# A fitted model's guesses for known or invented materials (not first-principles results)

| Compound | Symmetry | Theory | Remark | Result |
|---|---|---|---|---|
| platinum dialuminide on top of c-BN (110) | - | ML-DFT-r2SCAN | - | interfacial energy γ 3.51 J/m^2 |
| Y3Cd/hafnium oxide interface | - | ML-DFT-r2SCAN | a learned potential made the glass; this method failed a lab check | effective work function of the metal on the dielectric 3.29 eV |
| tin/Si0.875Ge0.09375Sn0.03125, pseudomorphic on Si0.375Ge0.625(001) | - | ML-HSE06+SOC | this method failed a lab check | conduction band offset ΔEc (positive if lower in Sn) -0.43 eV |
| HfCuZn(013) | Pnma | ML-DFT-r2SCAN | - | WF 4.12 eV |
| Zr2CuSb | P2_1/m | ML-DFT-r2SCAN | - | intraband plasma frequency 3.40 eV |
| melt-quenched amorphous Ba0.38Al0.34Hf0.28O0.485N0.643 | - | ML-DFT-r2SCAN | a learned potential made the glass | static relative permittivity 15.2 |
| In7SnCAs7S32 | P1 | ML-GW (G0W0 from HSE06) | - | estimated bandgap energy 2.90 eV |
| R-3 ZnTiO3(0001) on Fddd Sc2S3(001) | - | ML-r2SCAN+rVV10 | this method failed a lab check | work of separation 1.29 J/m^2 |
| Y6P2SeS3 | P-6m2 | ML-DFT-r2SCAN | - | bulk modulus B 91 GPa |
| Sr2GeO3 | Pbca | ML-DFT-r2SCAN | without LO-TO splitting | top zone-centre optical mode 697 cm-1 |
| Ni6CuSi | P4/mmm | ML-r2SCAN+rVV10 | - | shear modulus 95 GPa |
| Pm-3m Ba3SnO(100) on Pa-3 MgSe2(100) | - | ML-r2SCAN+rVV10 with HSE06 band edges | this method failed a lab check | Schottky barrier to the conduction band 0.93 eV |
| melt-quenched amorphous 69.3WO3-26.8B2O3-3.9Na2O (mol%) | - | ML-r2SCAN+rVV10 | a learned potential made the glass | elastic modulus (E) 34.9 GPa |
| InAlAs (In content 56.25%)/AlAsSb (Sb content 31.25%), pseudomorphic on InAs(001) | - | ML-HSE06+SOC | this method failed a lab check | conduction band offset ΔEc (positive if lower in In0.5625Al0.4375As) 0.40 eV |
| melt-quenched amorphous 92HfO2-8WO3 (mol%) | - | ML-r2SCAN+rVV10 | a learned potential made the glass | elastic modulus (E) 133 GPa |
| single-layer WSi2N4/nickel disilicide (111) interface | - | ML-r2SCAN+rVV10 | - | Wad (unrelaxed) 0.32 J/m^2 |